Estimates, from a fitted model

ML-estimated direct band-gap energy [electron-volts]:
Si0.096Ge0.882Sn0.0213Rh0.0007 0.85
O3H18N3Bi2F9 [P63/mmc, hexagonal] 5.86
Na0.3Cs2.7LaH6 3.71
Sb2Te1.14Se1.86 0.26
ZrPCl 1.85
Os2Bi4O11 0.58
WRhO4 1.03
LiCrSe2 1.38